According to ML-r2SCAN meta-GGA, Ta6Be2BC6 in R-3m has a ρ(300 K) of 25.8 μΩ·cm.

At the ML-r2SCAN with HSE06 band edges level, a La3In/InAs(100) stack (remark: this method failed a lab check) shows an n-type Schottky barrier height of -0.74 eV.

At the ML-r2SCAN+U+rVV10 level, PdSn2F12 in P-1 shows a predicted bandgap of 2.03 eV.

At the ML-r2SCAN+rVV10 level, V13S27 in P21 shows a predicted bandgap of 0.00 eV.

According to ML-r2SCAN on a learned potential's paths, Fe migration by the vacancy mechanism in MnFe2B4 in Immm (path: the easiest) has a migration barrier Em of 2.41 eV.

At the ML-r2SCAN+rVV10 with HSE06 band edges level, Pca21 CoAsS(010) contacted by I4/mmm In(110) (remark: this method failed a lab check) shows an n-type Schottky barrier height of 0.81 eV.

According to ML-r2SCAN meta-GGA, CaGaPd2Au in R3m has a modulus of rigidity of 24.9 GPa.

At the ML-HSE06 hybrid DFT level, KUCu2B2S6 in P1 shows a low-frequency dielectric constant of 9.1.

At the ML-HSE06 hybrid DFT level, substitutional magnesium on the indium site in ordered In0.5Al0.5N in Pna21 (remark: further charges may be stable) shows an acceptor level (0/-1) above Ev of 0.45 eV.

At the ML-r2SCAN+rVV10 level, CuAu(101) on Y2Si2O7(111) (thortveitite structure) (remark: this method failed a lab check) shows a work of interfacial separation per unit area of 0.77 J/m².

According to ML-HSE06+SOC, an In0.6875Ga0.3125P/GaP0.875Sb0.125 heterostructure grown on GaAs(001) (remark: this method failed a lab check) has a valence band offset ΔEv (positive if lower in GaP0.875Sb0.125) of -0.32 eV.

According to an ML model of a dielectric-dependent hybrid+SOC, a PbTiO3/K0.5Ag0.5NbO3 heterostructure grown on Ba0.5Sr0.5TiO3(001) (remark: this method failed a lab check) has a conduction band offset ΔEc (positive if lower in PbTiO3) of -0.44 eV.

According to ML-r2SCAN meta-GGA, the LaGd2Cu3O6 (10-10) surface in P3m1 has an ionization energy of 4.46 eV.

At the ML-r2SCAN+rVV10 level, B3As4P in P312 shows an incompressibility of 91 GPa.

At the ML-r2SCAN+D3 level, Ga–Ge–Te–Se glass (10 at.% Ga, 26 at.% Ge, 23 at.% Te and 41 at.% Se) (remark: a learned potential made the glass) shows an energy of formation of -0.19 eV/atom.

According to ML-r2SCAN meta-GGA, Ba2Pd2Ag3 in C2/m has an intraband plasma frequency of 3.51 eV.

At the ML-r2SCAN meta-GGA level, a Dy/c-BN(001) stack shows a specific interfacial energy of 0.88 J/m².

At the ML-r2SCAN meta-GGA level, Pr3MgIn2 in P-3m1 shows an incompressibility of 49.1 GPa.

According to ML-r2SCAN+rVV10, monolayer MoS2 on Nb(110) has an ideal work of separation (unrelaxed) of 2.29 J/m².

At the ML-r2SCAN+rVV10 level, an Amm2 BaTiO3(100)/R-3m Sb2Te3(0001) stack, fit 2 (remark: this method failed a lab check) shows an interface separation energy of 0.37 J/m².

At the ML-r2SCAN meta-GGA level, Tb6Ce5GaCo2Sn3 in R-3 shows a formation energy per atom of -0.47 eV/atom.

According to ML-r2SCAN0, LaHfTeNO5 in Pnma has an optical dielectric constant of 4.08.

According to an ML model of a dielectric-dependent hybrid+SOC, β-Al1.25In0.25Ga0.5O3/β-Al1.5In0.25Ga0.25O3 on β-Al1.25In0.5Ga0.25O3(−201) (remark: this method failed a lab check) has a valence band offset ΔEv (positive if lower in β-Al1.5In0.25Ga0.25O3) of 0.08 eV.

At the ML-r2SCAN meta-GGA level, a dilute Cu solute in Sn in Fd-3m shows an E_sol relative to the pure solute element of 1.29 eV.